Q: What does ML-r2SCAN give for hexagonal Pb5(PO4)3I (space group P63/m)?
A: The cell volume per atom is 16.1 Å^3/atom.

Q: What does ML-r2SCAN+rVV10 give for trigonal Hf2SeS3 (space group P-3m1)?
A: The cell volume per atom is 23.3 Å^3/atom.